Crystal	Space group	Case	Method	Remark	Result
RbAsO$_4$·H$_2$O(21$\bar{1}$) surface	C2/c	from the bulk band edges	ML-r2SCAN+U	-	ionization potential 7.47 eV
monoclinic LiNO2·Fr2O	P2_1/c	-	ML-r2SCAN+rVV10	-	shear modulus 10.3 GPa
ScGdO$_3$(101) surface	Cmcm	from the bulk band edges	ML-HSE06	-	ionization potential 6.83 eV
TiCr$_2$–CdS(0001) interface	-	-	ML-r²SCAN	-	interface energy -0.34 J/m²
Ga$_8$YCa$_2$(103) surface	Immm	-	ML-r²SCAN	-	work function 3.80 eV
Fm-3m Ir(111) on Pnnm RuP2(101)	-	-	ML-r2SCAN+rVV10 with HSE06 band edges	this method failed a lab check	electron barrier 0.46 eV
monoclinic HfO$_2$(10$\bar{1}$) grown on Al$_4$CO$_4$(010), fit 2	-	-	ML-r2SCAN+rVV10	this method failed a lab check	work of separation 1.71 J/m²
MgSrGe	Pnma	T/K = 300	ML-r²SCAN	-	isotopically pure lattice thermal conductivity 3.18 W/(m K)
CaCd$_2$As$_2$(0001) on top of Ba$_2$PCl(01$\bar{1}$2)	-	-	ML-r2SCAN+rVV10 with HSE06 band edges	-	valence offset (film less substrate) 0.45 eV
CaBaS$_2$O$_7$	Ama2	-	ML-r²SCAN	-	electronic permittivity 2.65
TcLuB$_4$(110) surface	P$\bar{4}$2c	-	ML-r²SCAN	-	surface energy 2.56 J/m2
Mg$_{0.5}$Cd$_{0.5}$Te–Mg$_{0.375}$Hg$_{0.625}$Te heterointerface, coherently strained to (001)-oriented CdTe	-	-	ML-HSE06+SOC	this method failed a lab check	electron barrier from the first layer into the second -0.90 eV
Sr$_2$BaGe$_2$Si$_2$Se	P$\bar{1}$	-	ML-r2SCAN+rVV10	-	shear modulus 23.2 GPa
SiB3	Imma	interstitial Ga	an ML model of the study of a defect (r2SCAN, against HSE06's band edges)	further charges may be stable	defect's formation energy in mid-gap, under the growth that favours it 2.39 eV
Y$_2$CeCs$_3$Se$_6$	C2/m	selenium antisite on the yttrium site, optimal growth conditions for forming the defect	ML-r2SCAN+rVV10 with HSE06 band edges	further charges may be stable	formation energy with Fermi level in mid gap 2.09 eV
P-4m2 HgCdTe2(001) [zincblende (100)] on P-421m BaS3(001)	-	-	ML-r2SCAN+rVV10 with HSE06 band edges	-	valence offset (film less substrate) 1.44 eV
MnCo$_2$Se$_6$(100) surface	C2/m	-	ML-RPBE	-	adsorption energy of H by RPBE 0.15 eV
RbNaS	P4/nmm	Rb on Na's site, in the growth that favours it most	ML-r2SCAN+rVV10 with HSE06 band edges	further charges may be stable	formation energy with Fermi level in mid gap 0.67 eV
bilayer CuTe2Br	-	-	ML-r2SCAN+rVV10	this method failed a lab check	work of separation 0.314 J/m²
MgSn(SiO3)2	R-3	-	ML-r²SCAN	-	hole mass 2.74 m_e
AlH$_2$SI$_3$	P2$_1$	iodine self-interstitial	ML-HSE06	further charges may be stable	transition level above valence band (0/-1) 1.68 eV
a-Zn–P (36 at.% Zn and 64 at.% P)	-	-	ML-r²SCAN	a learned potential made the glass	density 3.99 g/cm³
SbBaO$_4$	I4$_1$md	-	ML-r2SCAN+U	-	bulk modulus 90 GPa
LaPd$_5$–InGaAs$_2$(001) interface	-	-	ML-r²SCAN	-	interface energy -0.17 J/m²
GdAlO$_3$(001) on top of Ca$_2$SnO$_4$(010)	-	-	ML-r2SCAN+rVV10 with HSE06 band edges	4f levels left out	valence offset (film less substrate) 0.15 eV
NdSr$_8$As$_7$F$_{40}$	P6$_3$/mmc	-	ML-r²SCAN	-	hole mass 14.1 m_e
Pr3GaC	Pm-3m	(100) surface	ML-r²SCAN	-	surface energy 0.81 J/m2
HgBiCsTe$_3$(130) surface	Cmcm	-	ML-r²SCAN	-	surface energy 0.18 J/m2
NbI$_3$	P2$_1$/c	sulfur incorporated on the iodine sublattice	ML-r2SCAN+rVV10 with HSE06 band edges	further charges may be stable	transition level above valence band (0/-1) 0.87 eV
ZrCu$_2$CaO$_4$	P2/c	-	ML-r2SCANh	-	formation energy -2.43 eV/atom
PbV$_4$Ni$_7$(112) surface	P4/nmm	-	an ML model of the study of adsorption in HSE06+D4 (starting from r2SCAN's structures)	-	adsorption energy of H by HSE06+D4 -1.07 eV
β-In$_{0.25}$Al$_{0.75}$GaO$_3$–β-Al$_{1.25}$In$_{0.5}$Ga$_{0.25}$O$_3$ heterointerface, coherently strained to ($\bar{2}$01)-oriented β-AlIn$_{0.25}$Ga$_{0.75}$O$_3$	-	-	an ML model of a dielectric-dependent hybrid+SOC	this method failed a lab check	electron barrier from the first layer into the second 0.12 eV